These calculated values have been blurred a little, so none is exact

We ran approximate hybrid DFT (HSE06) on O-site N adjacent to a Cu interstitial in monoclinic HfO2 and found that its (+2/+1) thermodynamic transition level above the valence band edge is 1.88 eV.